Estimated by a model fitted to DFT

{"formula": "Hf0.5Zr0.5O2 in hafnia's polar orthorhombic form, with Hf and Zr in alternate (001) planes", "case": "La_Hf substitutional defect with Sb on the Zr sublattice as its nearest neighbour", "xc": "estimated HSE06", "binding energy of the neutral pair [eV]": 3.88}
{"formula": "monoclinic HfO2", "case": "Fe on Hf's site next to interstitial Li", "xc": "estimated HSE06", "binding energy associated with Fe_Hf(-2) + Li_i(+1) → Fe_Hf–Li_i(-1) [eV]": 1.19}
{"formula": "4H-SiC", "case": "H interstitial immediately neighbouring Mg occupying one C site", "xc": "ML-predicted HSE06", "binding energy of the neutral pair [eV]": 3.13}
{"formula": "Si (silicon)", "case": "vanadium interstitial defect neighboring a substitutional Pt dopant", "xc": "estimated hybrid DFT (HSE06)", "pair binding energy (n-type limit, EF = Ec, positive if bound) [eV]": 1.54}
{"formula": "alpha-Al2O3", "sg": "R-3c", "case": "Zr_Al-Cu_i complex", "xc": "ML-predicted HSE06", "binding energy (positive if they attract) (between neutral defects) [eV]": 2.14}
{"formula": "wurtzite AlN", "case": "Y_Al substitution beside a Cl atom occupying a N site", "xc": "ML-HSE06", "binding energy (positive if they attract) (Cl_N(0) + Y_Al(0) → Cl_N–Y_Al(0)) [eV]": 0.4}
{"formula": "wurtzite GaN", "case": "Sr on Ga's site next to interstitial Ga", "xc": "ML-HSE06", "binding energy (attraction positive) for Sr_Ga(-1) + Ga_i(+3) → Sr_Ga–Ga_i(+2) [eV]": 2.83}